Surrogate-model predictions

Q: What does ML-predicted r2SCAN+rVV10 give for P-3m1 Sb2Te(0001) on P63/mmc K3P(10-10) (remark: this method failed a lab check: work of separation)?
A: The work of separation (WoS) is 0.43 J/m2.

Task: estimate the ML-predicted r2SCAN+rVV10 result for Pt2B(0001) (P63/mmc) covered by TaN(10-10) (P-6m2).
Answer: work of separation (WoS) 2.05 J/m2

Q: What does ML-predicted r2SCAN+rVV10 give for Al3Sc(111) on La2O3(0001) (A-type sesquioxide structure) (remark: this method failed a lab check: a work of adhesion's change between two substrates)?
A: The interfacial cleavage energy is 1.17 J/m2.

Q: What does ML-predicted r2SCAN+rVV10 give for Ta2Si(101) (I4/mcm) covered by LaPb3(100) (Pm-3m)?
A: The work of separation (WoS) is 2.19 J/m2.

Task: estimate the ML-predicted r2SCAN+rVV10 result for GeO2(10-10) (P3121) covered by Pd2B(101) (Pnnm) (remark: this method failed a lab check: work of separation).
Answer: work of separation (WoS) 2.9 J/m2

Q: What does ML-predicted r2SCAN+rVV10 give for a film of Au(001) on Y2Si2O7(110) (remark: this method failed a lab check: a work of adhesion's change between two substrates)?
A: The interfacial cleavage energy is 0.73 J/m2.

Q: What does ML-predicted r2SCAN+rVV10 give for GeSe(001) (Pnma) covered by ScS(100) (Fm-3m) (remark: this method failed a lab check: work of separation)?
A: The work of separation (WoS) is 0.66 J/m2.

Q: What does ML-predicted r2SCAN+rVV10 give for Pm-3m YB6(111) on P-3m1 Ag2BaS2(0001) (remark: this method failed a lab check: work of separation)?
A: The work of separation (WoS) is 0.82 J/m2.

Q: What does ML-predicted r2SCAN+rVV10 give for Si2N2O(100) (Cmc21) covered by Mg2Sn(111) (Fm-3m)?
A: The work of separation (WoS) is 1.94 J/m2.

Q: What does ML-predicted r2SCAN+rVV10 give for Cs2HgO2(001) (I4/mmm) covered by Al(111) (Fm-3m) (remark: this method failed a lab check: work of separation)?
A: The work of separation (WoS) is 0.36 J/m2.

Q: What does ML-predicted r2SCAN+rVV10 give for NaCl(110) (Fm-3m) covered by PtSn(10-10) (P63/mmc) (remark: this method failed a lab check: work of separation)?
A: The work of separation (WoS) is 0.54 J/m2.

Task: estimate the ML-predicted r2SCAN+rVV10 result for AgScO2(01-12) (R-3m) covered by RbF(100) (Fm-3m).
Answer: work of separation (WoS) 0.58 J/m2

Task: estimate the ML-predicted r2SCAN+rVV10 result for RbLuSe2(11-20) (R-3m) covered by W(100) (Im-3m) (remark: this method failed a lab check: work of separation).
Answer: work of separation (WoS) 1.37 J/m2

Task: estimate the ML-predicted r2SCAN+rVV10 result for Cr(110) on Li2SiO3(100) (lithium metasilicate structure) (remark: this method failed a lab check: a work of adhesion's change between two substrates).
Answer: interfacial cleavage energy 0.73 J/m2

Task: estimate the ML-predicted r2SCAN+rVV10 result for As2O5(100) (P212121) covered by NbRh3(100) (Pm-3m) (remark: this method failed a lab check: work of separation).
Answer: work of separation (WoS) 3.1 J/m2

Q: What does ML-predicted r2SCAN+rVV10 give for a film of Ta(110) on OsO2(101) (remark: this method has passed no lab check, and failed one on pairs that react)?
A: The interfacial cleavage energy is 4.96 J/m2.

Q: What does ML-predicted r2SCAN+rVV10 give for YGe(001) (Cmcm) covered by YB4(100) (P4/mbm)?
A: The work of separation (WoS) is 2.01 J/m2.

Q: What does ML-predicted r2SCAN+rVV10 give for PtS(110) (P42/mmc) covered by TaN(10-10) (P-6m2) (remark: this method failed a lab check: work of separation)?
A: The work of separation (WoS) is 1.25 J/m2.

Q: What does ML-predicted r2SCAN+rVV10 give for Pm-3m MgAg(111) on Fm-3m LaH2(111)?
A: The work of separation (WoS) is 1.38 J/m2.

Task: estimate the ML-predicted r2SCAN+rVV10 result for Pna21 CdP2(010) on Fm-3m Cs2PbCl6(100).
Answer: work of separation (WoS) 0.55 J/m2

Q: What does ML-predicted r2SCAN+rVV10 give for Mg(10-10) (P63/mmc) covered by SrSn(010) (Cmcm)?
A: The work of separation (WoS) is 0.98 J/m2.

Task: estimate the ML-predicted r2SCAN+rVV10 result for Mo3Ge(100) (Pm-3n) covered by Sc3InN(100) (Pm-3m).
Answer: work of separation (WoS) 2.94 J/m2

Q: What does ML-predicted r2SCAN+rVV10 give for TaO2(100) (P42/mnm) covered by Mg(10-11) (P63/mmc)?
A: The work of separation (WoS) is 1.2 J/m2.

Q: What does ML-predicted r2SCAN+rVV10 give for Pmmn Cu3Al(001) on R-3m PdCoO2(01-12)?
A: The work of separation (WoS) is 2.18 J/m2.

Q: What does ML-predicted r2SCAN+rVV10 give for TiN(100) (Fm-3m) covered by WB2(0001) (P63/mmc)?
A: The work of separation (WoS) is 3.04 J/m2.

Task: estimate the ML-predicted r2SCAN+rVV10 result for BaCu2O2(100) (I41/amd) covered by Ag2SO4(001) (Fddd).
Answer: work of separation (WoS) 1.03 J/m2

Q: What does ML-predicted r2SCAN+rVV10 give for CoPt(100) (P4/mmm) covered by W(111) (Im-3m)?
A: The work of separation (WoS) is 5.29 J/m2.

Task: estimate the ML-predicted r2SCAN+rVV10 result for Pm-3m BaMoO3(100) on Fm-3m BaS(100) (remark: this method failed a lab check: work of separation).
Answer: work of separation (WoS) 0.95 J/m2

Task: estimate the ML-predicted r2SCAN+rVV10 result for Pnnm PtGe2(110) on Fd-3m ZnAl2O4(110) (remark: this method failed a lab check: work of separation).
Answer: work of separation (WoS) 1.14 J/m2

Task: estimate the ML-predicted r2SCAN+rVV10 result for Pm-3m Ti3AlC(110) on F-43m NbRuSb(100) (remark: this method failed a lab check: work of separation).
Answer: work of separation (WoS) 3.43 J/m2

Q: What does ML-predicted r2SCAN+rVV10 give for Ti2GaN(0001) (P63/mmc) covered by YCu5(10-10) (P6/mmm)?
A: The work of separation (WoS) is 3.66 J/m2.

Q: What does ML-predicted r2SCAN+rVV10 give for ScPtSb(100) (F-43m) covered by PtSe2(0001) (P-3m1) (remark: this method failed a lab check: work of separation)?
A: The work of separation (WoS) is 0.83 J/m2.